A fitted model's guesses for real and hypothetical materials (not first-principles results)

According to ML-DFT-r2SCAN, InTiN2 in R-3m, #166 has an electron-phonon resistivity at 300 K of 41.6 uOhm cm.
According to ML-DFT-PBEsol, NpFe4Zn8 in I4/mmm has an electron-phonon resistivity at 300 K of 55 uOhm cm.
At the ML-DFT-PBEsol level, CsTl8Br in R3m, #160 shows an electron-phonon resistivity at 300 K of 85 uOhm cm.
At the ML-DFT-r2SCAN level, Gd3Ni2In3 in P-62m, #189 shows an electron-phonon resistivity at 300 K of 41.7 uOhm cm.
According to ML-PBEsol+SOC, Y4MgCo in F-43m, #216 has an electron-phonon resistivity at 300 K of 255 uOhm cm.
According to ML-DFT-r2SCAN, TbPd2RhB in P4mm has an electron-phonon resistivity at 300 K of 14.0 uOhm cm.
At the ML-DFT-r2SCAN level, Y3AlGe4Pd3 in Immm, #71 shows an electron-phonon resistivity at 300 K of 45.1 uOhm cm.
According to ML-DFT-r2SCAN, Nb3O in R-3c, #167 has an electron-phonon resistivity at 300 K of 59 uOhm cm.
At the ML-DFT-r2SCAN level, Nb2CuSn4 in Cmcm, #63 shows an electron-phonon resistivity at 300 K of 72 uOhm cm.
At the ML-DFT-r2SCAN level, LaAl2Zn2Sn4 in C2/c, #15 shows an electron-phonon resistivity at 300 K of 35.6 uOhm cm.
At the ML-DFT-PBEsol level, Ba7PdAu4 in Cm, #8 shows an electron-phonon resistivity at 300 K of 80 uOhm cm.
According to ML-DFT-r2SCAN, V3SiC2 in P6_3/mmc, #194 has an electron-phonon resistivity at 300 K of 36.2 uOhm cm.
At the ML-DFT-r2SCAN level, Zr3InSe in Cmcm, #63 shows an electron-phonon resistivity at 300 K of 54 uOhm cm.
According to ML-DFT-r2SCAN, Dy6Si3Sn3Ge2N2 in R3m, #160 has an electron-phonon resistivity at 300 K of 49 uOhm cm.
According to ML-DFT-r2SCAN, ThNi2Si in Fm-3m, #225 has an electron-phonon resistivity at 300 K of 83 uOhm cm.
According to ML-DFT-r2SCAN, Th2Al3Fe6Sn3Pd6 in Pmn2_1, #31 has an electron-phonon resistivity at 300 K of 72 uOhm cm.
At the ML-DFT-PBEsol level, ScFe4Ga8 in I4/mmm, #139 shows an electron-phonon resistivity at 300 K of 34.7 uOhm cm.
At the ML-DFT-r2SCAN level, InAgAl in Cmcm, #63 shows an electron-phonon resistivity at 300 K of 10.2 uOhm cm.
According to ML-DFT-r2SCAN, La2Co3Cu3Si in P4/mbm, #127 has an electron-phonon resistivity at 300 K of 69 uOhm cm.
According to ML-PBEsol+SOC, TiVFeRu in P4mm has an electron-phonon resistivity at 300 K of 24.6 uOhm cm.
At the ML-DFT-r2SCAN level, Y12Mg46ZnP4 in Fm-3m, #225 shows an electron-phonon resistivity at 300 K of 70 uOhm cm.
At the ML-DFT-r2SCAN level, Nb2CoAl3 in P6_3/mmc, #194 shows an electron-phonon resistivity at 300 K of 39.4 uOhm cm.
At the ML-DFT-r2SCAN level, WPdGe in P4/nmm, #129 shows an electron-phonon resistivity at 300 K of 34.1 uOhm cm.
According to ML-DFT-r2SCAN, La6AgGa in I4/mmm, #139 has an electron-phonon resistivity at 300 K of 124 uOhm cm.
According to ML-DFT-r2SCAN, MgZr4N5 in C2/m has an electron-phonon resistivity at 300 K of 29.0 uOhm cm.
According to ML-DFT-r2SCAN, Mg2HfPd9 in P4/mmm, #123 has an electron-phonon resistivity at 300 K of 19.3 uOhm cm.
According to ML-DFT-PBEsol, MnNb7FeGe3 in P2_1, #4 has an electron-phonon resistivity at 300 K of 141 uOhm cm.
According to ML-DFT-PBEsol, Ca2Er3Te6 in C2/m, #12 has an electron-phonon resistivity at 300 K of 32.2 uOhm cm.
According to ML-PBEsol+SOC, HfVIrZn in F-43m has an electron-phonon resistivity at 300 K of 81 uOhm cm.
According to ML-DFT-r2SCAN, In6B in P1 has an electron-phonon resistivity at 300 K of 31.3 uOhm cm.
At the ML-DFT-r2SCAN level, SrPdSn3 in I4mm, #107 shows an electron-phonon resistivity at 300 K of 23.0 uOhm cm.
According to ML-DFT-PBEsol, ScReSi in P-62m, #189 has an electron-phonon resistivity at 300 K of 82 uOhm cm.